Machine-learning estimates, not calculations

A tin–yttrium defect pair (Sn_Ga–Y_Ga) in GaN was studied in ML-HSE06 hybrid DFT, where its binding energy (positive if they attract) (Sn_Ga(+1) + Y_Ga(0) → Sn_Ga–Y_Ga(+1)) equals -0.03 eV.